Estimated by a model fitted to DFT

Task: estimate the estimated r2SCAN+rVV10 result for the Mo5Ge3(110)/BeSiN2(010) interface (remark: this method failed a lab check: work of separation).
Answer: work of separation per unit area 2.44 J/m²

Task: estimate the estimated r2SCAN+rVV10 result for the Ag2O(110)/AgCd2GaS4(100) interface.
Answer: work of separation per unit area 1.08 J/m²

Task: estimate the estimated r2SCAN+rVV10 result for R-3m Bi(0001) on Fm-3m TaC(100).
Answer: work of separation per unit area 0.78 J/m²

Task: estimate the estimated r2SCAN+rVV10 result for the VN(100)/MoP2(111) interface.
Answer: work of separation per unit area 1.73 J/m²